Surrogate-model predictions

Formula & Symmetry & Case & Functional & Result \\
\hline
rutile TiO2 & - & silver-carbon pair (Ag_{Ti}–C_{O}) & estimated HSE06 & binding energy of the complex (Ag_{Ti}^{3-} + C_{O}^{0} -> (Ag_{Ti}–C_{O})^{3-}, positive if bound) 0.43 eV \\
molybdenite (MoS2) & P63/mmc & tantalum-lithium pair (Ta_{Mo}–Li_{i}) & ML-estimated HSE06 & binding energy of the complex (Fermi level at the valence band maximum, positive if bound) 0.37 eV \\
ferroelectric orthorhombic HfO2 & - & boron-nickel pair (B_{Hf}–Ni_{i}) & ML-estimated HSE06 & binding energy of the complex (B_{Hf}^{2-} + Ni_{i}^{0} -> (B_{Hf}–Ni_{i})^{2-}, positive if bound) 1.64 eV \\
hexagonal La2O3 & P-3m1 & As on O's site next to F on O's site & surrogate HSE06 & binding energy of the complex (neutral defects, positive if bound) 2.74 eV \\
beta-Ga2O3 & C2/m & F on O's site next to interstitial Ga & ML-HSE06 & binding energy of the complex (Fermi level in the middle of the gap, positive if bound) -1.16 eV \\
α-quartz SiO2 & P3221 & Li on Si's site next to Se on O's site & ML-HSE06 & binding energy of the complex (neutral defects, positive if bound) 5.22 eV \\
cuprite Cu2O & - & rhenium-chlorine pair (Re_{Cu}–Cl_{i}) & ML-HSE06 & binding energy of the complex (Re_{Cu}^{2+} + Cl_{i}^{0} -> (Re_{Cu}–Cl_{i})^{2+}, positive if bound) 0.39 eV \\
Si-I & - & carbon-nickel pair (C_{i}–Ni_{i}) & ML-estimated HSE06 & binding energy of the complex (Fermi level at the conduction band minimum, positive if bound) 0.92 eV \\
monoclinic ZrO2 & P21/c & C on Zr's site next to Ta on Zr's site & ML-predicted HSE06 & binding energy of the complex (C_{Zr}^{2+} + Ta_{Zr}^{+} -> (C_{Zr}–Ta_{Zr})^{3+}, positive if bound) 0.11 eV \\
bixbyite Y2O3 & - & hafnium-niobium pair (Hf_{Y}–Nb_{Y}) & ML-predicted HSE06 & binding energy of the complex (neutral defects, positive if bound) 0.24 eV \\
B1 MgO & - & sulfur-titanium pair (S_{O}–Ti_{Mg}) & surrogate HSE06 & binding energy of the complex (Fermi level in the middle of the gap, positive if bound) 0.36 eV \\
zinc-blende InP & F-43m & Fe on In's site next to interstitial Mn & estimated HSE06 & binding energy of the complex (Fe_{In}^{0} + Mn_{i}^{+} -> (Fe_{In}–Mn_{i})^{+}, positive if bound) 0.93 eV \\